Learned estimates of DFT results for possibly hypothetical materials (not calculations)

At the ML-r2SCAN+rVV10 level, Ir(001) bonded to NaF(001) (remark: this method failed a lab check) shows a work of adhesion (at most twice the metal's surface energy) of 0.460 J/m².
At the ML-r2SCAN+U level, Sc2Co2O7 (space group C2/m) shows a largest atomic moment of 2.54 μB.
According to ML-HSE06, B8H16CuIN2 (space group C222_1) has a predicted least direct gap of 4.60 eV.
According to ML-r²SCAN, Al2In5Sn5 (space group P-1) has a permittivity at 633 nm (ε1) of -39.8.
At the ML-r²SCAN level, Mg2Co3Zr (space group R-3m) shows a reflectance (633 nm) of 57.7 %.
According to ML-r²SCAN, Y2Ca2Sc15 (space group R-3m) has a reflectance (450 nm) of 50.3 %.
According to ML-r²SCAN, Mg10Sc4Zn3In2Ga (space group R-3m) has an elastic constant (C33) of 119 GPa.
According to ML-r²SCAN, V4W3Pt (space group Pmmm) has an interband ε2 (1.25 eV) of 51.2.
According to ML-HSE06, Ac2CoO4 (space group I4/mmm) has a reflectance below the gap of 0.128.
According to ML-r²SCAN, YPd2SnP (space group P4/nmm) has a states at Fermi level with spin-orbit coupling of 0.381 per eV per atom.
According to ML-r2SCAN+rVV10, the I-42d ZnGeP2(110)/Fm-3m TiN(100) interface has a shortest distance across of 2.49 Å.
According to ML-r²SCAN, Rb2NaRh3F12 (space group R-3m) has an electron density of states mass of 10.5 m_e.
According to ML-r2SCAN+rVV10 with HSE06 band edges, the I222 Ag2BaSnS4(001)/Fd-3m Ge(100) interface has a conduction offset (film less substrate) of 0.08 eV.
According to ML-r²SCAN, RbCd2Cl5 (space group Cmcm) has a r2SCAN gap without the coupling of 3.50 eV.
According to ML-r2SCAN+U shifted to the HSE06 gap, SrPaTaO6 (space group P-31c) has an onset of direct absorption at 1 per μm of 5.59 eV.
According to ML-r²SCAN, Ca3Ir2Zn9 (space group Immm) has a universal anisotropy index of 0.78.